Estimates for ideal, clean interfaces

surrogate r²SCAN+rVV10 predicts that the HoMg(100) [Pm3̄m]/Ta₂B(001) [I4/mcm] interface has an ideal work of separation (W_sep) of 3.44 J/m^2.
surrogate r²SCAN+rVV10 predicts that the InSe(0001) [P6₃/mmc]/Ba₂NF(011̄2) [R3̄m] interface has an ideal work of separation (W_sep) of 0.46 J/m^2.